1. Lu₃Hf₆Zr₃Sb₂C₆N₄ (space group Pmma), (001) surface plane: an ML model of the study of adsorption in HSE06+D4 (starting from r²SCAN's structures) adsorption energy of H by HSE06+D4 -0.04 eV
2. Li₅Hf₂H₇ (space group I4/mmm): ML-r2SCAN shear modulus 43.5 GPa
3. YTi₂N₃ (space group C2/m): ML-r2SCAN predicted band gap 0.00 eV
4. MoO(SO4)2 (space group P21/c): ML-r²SCAN+rVV10 bulk modulus 23.2 GPa
5. TbBi₂O₄Br (space group P4/mmm), at 300 kelvin: ML-r2SCAN isotopically pure lattice thermal conductivity 6.9 W/(m K)
6. non-crystalline Bi₄₅Se₃₃Te₂₂: ML-r²SCAN+rVV10 (remark: a learned potential made the glass) Young's modulus 24.5 GPa
7. In0.4375Ga0.5625As0.625P0.375/In0.125Ga0.875P on GaAs(001): ML-HSE06+SOC (remark: this method failed a lab check) electron barrier from the first layer into the second 0.28 eV
8. non-crystalline Ga₁₄S₈₆: ML-r²SCAN+D3 (remark: a learned potential made the glass) formation energy -0.13 eV/atom
9. B2GeO5 (space group Cmcm), at 300 K: ML-r2SCAN isotopically pure lattice thermal conductivity 9.3 W/(m K)
10. amorphous Ge24Hf55Se21: ML-r²SCAN+rVV10 (remark: a learned potential made the glass) formation energy -0.75 eV/atom
11. BaMgHfSe₄ (space group Pnma), N replacing Se (N_Se): ML-HSE06 (remark: further charges may be stable) transition level above valence band (0/-1) 0.15 eV
12. non-crystalline B₀.₅₉Al₀.₂₉W₀.₀₆Ge₀.₀₆O₁.₆₂: ML-r²SCAN with HSE06's shift (remark: a learned potential made the glass; this method failed a lab check) predicted Tauc gap 5.21 eV
13. NiMgF₆ (space group R-3): ML-r²SCAN and HSE06 electronic permittivity 2.72
14. MnTe₂ (manganese ditelluride) (space group Pa-3): ML-r2SCAN predicted band gap 0.47 eV
15. Ca2PtSi3 (space group Fmmm), (301) surface: ML-r2SCAN surface energy 1.11 J/m²
16. ZrV₄S₈ (space group P6₃/mmc): ML-HSE06 electronic permittivity 13.1